According to ML-r²SCAN+rVV10, Rb4EuI6 [R-3c] has a predicted band gap with SOC of 1.20 eV.

At the ML-r²SCAN level, Ca5BaAg6 [Cmmm] shows an ε″ (interband, 0.75 eV) of 8.7.

According to ML-r²SCAN, RuIr3Si2 [Pmc21] has a Re(ε) at 633 nm of 5.4.

At the ML-r²SCAN level, CsPt2H3 [Cmcm] shows a density of states effective mass of holes of 2.70 mₑ.